Machine-learning estimates, not calculations

When P63/mmc NiAs(10-11)/Pm-3m ScRh3(110) is calculated with ML-predicted r2SCAN+rVV10, the interfacial work of separation is 3.5 J/m2. We ran ML-predicted r2SCAN+rVV10 on P6/mmm ZrB2(11-20)/I41/amd Sn(101) and found that its interfacial work of separation is 2.5 J/m2. When Immm Li2PdO2(011)/I4/mcm RbN3(101) is calculated with ML-predicted r2SCAN+rVV10, the interfacial work of separation is 0.4 J/m2. When Cmcm AgCuS(001)/P63mc ZnS(0001)A [4H polytype] is calculated with ML-predicted r2SCAN+rVV10, the interfacial work of separation is 1.8 J/m2. When P63/mmc WB2(0001)/Fm-3m MnS(100) is calculated with ML-predicted r2SCAN+rVV10 (remark: this method failed a lab check: work of separation), the interfacial work of separation is 2.4 J/m2. We ran ML-predicted r2SCAN+rVV10 on P63/mmc Ru(10-10)/P4/mmm CuAu(110) and found that its interfacial work of separation is 3.9 J/m2. We ran ML-predicted r2SCAN+rVV10 on P21/m Ta2Se3(10-1)/I-42d SiO2(001) (remark: this method failed a lab check: work of separation) and found that its interfacial work of separation is 0.9 J/m2. We ran ML-predicted r2SCAN+rVV10 on Pnma Ni2Si(101)/Pbcn Mo2C(010) and found that its interfacial work of separation is 4.4 J/m2. When the Cu3Au(111)/Y-ended YB2(0001) (aluminium diboride structure) interface is calculated with ML-predicted r2SCAN+rVV10 (remark: this method has passed no lab check, and failed one on pairs that react), the interfacial work of separation is 2.9 J/m2. We ran ML-predicted r2SCAN+rVV10 on Au(001) on RhSi(110) (FeSi structure) (remark: this method has passed no lab check, and failed one on pairs that react) and found that its interfacial work of separation is 2.5 J/m2. We ran ML-predicted r2SCAN+rVV10 on P21/m V2O5(001)/I41/amd YPO4(100) and found that its interfacial work of separation is 0.5 J/m2. When C2/m TaAs2(20-1)/P63/mmc SrCuAs(10-12) is calculated with ML-predicted r2SCAN+rVV10 (remark: this method failed a lab check: work of separation), the interfacial work of separation is 1.5 J/m2. When P6/mmm HfB2(0001) on P21/m V2O5(001) is calculated with ML-predicted r2SCAN+rVV10 (remark: this method failed a lab check: work of separation), the interfacial work of separation is 4.8 J/m2. When Fdd2 Ag2O3(010)/P21/c SrNb2O6(101) is calculated with ML-predicted r2SCAN+rVV10, the interfacial work of separation is 1.7 J/m2. When P21/m Nb2Se3(10-1)/Imma SiB3(010) is calculated with ML-predicted r2SCAN+rVV10 (remark: this method failed a lab check: work of separation), the interfacial work of separation is 0.9 J/m2. We ran ML-predicted r2SCAN+rVV10 on R-3m Tl2O(0001)/C2/m MgV2O6(001) and found that its interfacial work of separation is 0.3 J/m2. We ran ML-predicted r2SCAN+rVV10 on Pnma Ni2Si(100)/P63/mmc Be(10-10) and found that its interfacial work of separation is 4.3 J/m2. We ran ML-predicted r2SCAN+rVV10 on P-6m2 WN(0001)/Pm-3m TmAu(111) and found that its interfacial work of separation is 4.6 J/m2. We ran ML-predicted r2SCAN+rVV10 on Fm-3m VH2(111)/P63/mmc Tc(10-11) and found that its interfacial work of separation is 4.3 J/m2. When I-43m Li3NbO4(110)/Fm-3m NaBr(110) is calculated with ML-predicted r2SCAN+rVV10, the interfacial work of separation is 0.5 J/m2. We ran ML-predicted r2SCAN+rVV10 on Pm-3m TbMg(110)/C2/c LuNbO4(010) (remark: this method failed a lab check: work of separation) and found that its interfacial work of separation is 1.4 J/m2. When I4/mmm OsAl2(101)/Pa-3 RuTe2(111) is calculated with ML-predicted r2SCAN+rVV10, the interfacial work of separation is 2.4 J/m2. When P63/mmc PtSn(10-10)/R-3m RbTmS2(0001) is calculated with ML-predicted r2SCAN+rVV10 (remark: this method failed a lab check: work of separation), the interfacial work of separation is 0.4 J/m2. We ran ML-predicted r2SCAN+rVV10 on P4/nmm Bi2OS2(001)/P-4m2 InGaAs2(001) [zincblende (100)] and found that its interfacial work of separation is 0.6 J/m2.